A fitted model's guesses

With ML-HSE06+SOC, we obtain for In0.75Ga0.25P/InP on In0.75Ga0.25P(001) (remark: this method failed a lab check) a hole barrier from In$_{0.75}$Ga$_{0.25}$P into InP of -0.06 eV.
With ML-HSE06+SOC, we obtain for the interface of In$_{0.6875}$Ga$_{0.3125}$As$_{0.5625}$P$_{0.4375}$ with Al$_{0.75}$In$_{0.25}$As (substrate: In$_{0.3125}$Al$_{0.6875}$As$_{0.75}$P$_{0.25}$(001)) (remark: this method failed a lab check) a hole barrier from In$_{0.6875}$Ga$_{0.3125}$As$_{0.5625}$P$_{0.4375}$ into In$_{0.25}$Al$_{0.75}$As of 0.29 eV.
With ML-HSE06+SOC, we obtain for the interface of Ga$_{0.625}$In$_{0.375}$As with Ga$_{0.25}$In$_{0.75}$As (substrate: InP(110)) (remark: this method failed a lab check) a hole barrier from In$_{0.375}$Ga$_{0.625}$As into In$_{0.75}$Ga$_{0.25}$As of -0.06 eV.
Calculations on the interface of Ga$_{0.875}$Al$_{0.125}$Sb with In$_{0.375}$Al$_{0.375}$Ga$_{0.25}$As (substrate: InAs(001)) with ML-HSE06+SOC (remark: this method failed a lab check) yield a hole barrier from Al$_{0.125}$Ga$_{0.875}$Sb into In$_{0.375}$Al$_{0.375}$Ga$_{0.25}$As of 0.55 eV.
Calculations on the interface of Al$_{0.5625}$Ga$_{0.4375}$As$_{0.9375}$P$_{0.0625}$ with Ge$_{0.21875}$Si$_{0.78125}$ (substrate: Al$_{0.1875}$Ga$_{0.8125}$As(001)) with ML-HSE06+SOC (remark: this method failed a lab check) yield a hole barrier from Al$_{0.5625}$Ga$_{0.4375}$As$_{0.9375}$P$_{0.0625}$ into Si$_{0.78125}$Ge$_{0.21875}$ of -0.37 eV.
With ML-HSE06+SOC, we obtain for In0.25Ga0.75P/In0.9375Al0.0625As0.4375P0.5625 on AlAs(001) (remark: this method failed a lab check) a hole barrier from In$_{0.25}$Ga$_{0.75}$P into In$_{0.9375}$Al$_{0.0625}$As$_{0.4375}$P$_{0.5625}$ of -0.31 eV.
With ML-HSE06+SOC, we obtain for Al0.625Ga0.375As/Al0.6875Ga0.3125As0.9375P0.0625 on GaAs(001) (remark: this method failed a lab check) a hole barrier from Al$_{0.625}$Ga$_{0.375}$As into Al$_{0.6875}$Ga$_{0.3125}$As$_{0.9375}$P$_{0.0625}$ of 0.06 eV.
Calculations on the interface of In$_{0.3125}$Al$_{0.6875}$As$_{0.3125}$P$_{0.6875}$ with In$_{0.125}$Al$_{0.1875}$Ga$_{0.6875}$As (substrate: GaAs(001)) with ML-HSE06+SOC (remark: this method failed a lab check) yield a hole barrier from In$_{0.3125}$Al$_{0.6875}$As$_{0.3125}$P$_{0.6875}$ into In$_{0.125}$Al$_{0.1875}$Ga$_{0.6875}$As of -0.61 eV.